Estimates from a network trained on simulations for materials that may not exist (not first-principles results)

Hf5N2 [C2/c], (201) surface / ML-r²SCAN / electron work function 3.51 eV
BiSc2Te(10-17) [R-3m] / ML-r2SCAN+rVV10 / electron work function 3.74 eV